* Au2Ga2SnSr in P3: ML-r²SCAN Im ε_inter at ħω = 1 eV 39